Machine-learning estimates, not calculations

At the estimated r2SCAN+rVV10 level, the Zr2InN(0001) (P63/mmc)/PtGe2(010) (Pnnm) interface shows a work of separation of 3.63 J/m².

At the estimated r2SCAN+rVV10 level, the Os(10-10) (P63/mmc)/HfO2(11-1) (P21/c) interface (remark: this method failed a lab check: work of separation) shows a work of separation of 1.72 J/m².